Estimates, from a fitted model

It is known that SrZr(BO3)2 has an ML-estimated average volume per atom of 12.10 Å³.